Learned estimates of DFT results for known or invented materials.

Within ML-DFT-r2SCAN, Ga2Pd (I4/mmm) is found to have an incompressibility of 112 GPa. A dilute Mn solute in W (Pm-3n) was studied in ML-DFT-r2SCAN, where its solution energy relative to the elemental solute equals 0.48 eV. the In0.3125Ga0.6875As0.3125Sb0.6875/InP heterojunction, (001) orientation, at the in-plane lattice constant of In0.375Al0.625As was studied in ML-HSE06+SOC (remark: this method failed a lab check), where its ΔE_v (In0.3125Ga0.6875As0.3125Sb0.6875 relative to InP) equals 1.19 eV. Fm-3m Al(100) on I-42d SrGeN2(100) was studied in ML-r²SCAN+rVV10 with HSE06 band edges (remark: this method failed a lab check), where its n-type Schottky barrier height equals 1.58 eV. GaAs0.3125Sb0.6875/GaAs0.5Sb0.5 on In0.25Al0.75As(001) was studied in ML-HSE06+SOC (remark: this method failed a lab check), where its ΔE_v (GaAs0.3125Sb0.6875 relative to GaAs0.5Sb0.5) equals 0.22 eV. glassy WSi (atomic ratio W:Si = 65:35) was studied in ML-DFT-r2SCAN (remark: a learned potential made the glass; the modulus is about 15% above a fully relaxed glass's), where its E-modulus equals 230 GPa. Within ML-DFT-r2SCAN, Ca2MgRh2In3 (Cm) is found to have a plasma energy of 4.16 eV. Within ML-DFT-r2SCAN, the (11-20) surface of Sc3Si4Bi3 (P-62m) is found to have an adsorption energy E_ads of H at the r2SCAN level of -0.36 eV. Ca(001) on PbWO4(001) (scheelite structure) was studied in ML-r²SCAN+rVV10 (remark: this method failed a lab check), where its ideal work of separation equals 1.85 J m⁻². LaMg2N4Ta (Pmn21) was studied in ML-DFT-r2SCAN, where its average electron effective mass equals 0.62 m_e. Mg diffusion via vacancies in MgNi2O5 (Cmcm) (ion charge: 2, path: the easiest) was studied in ML-r²SCAN+U on a learned potential's paths, where its activation barrier for hopping equals 1.04 eV. F6FrSb (R-3) was studied in ML-DFT-r2SCAN, where its estimated E_gap equals 6.21 eV.